Approximate values from a learned model:

With ML-r2SCAN+rVV10, we obtain for Na2KInSb2 (Ibam, No. 72) a hole mass of 0.73 m_e.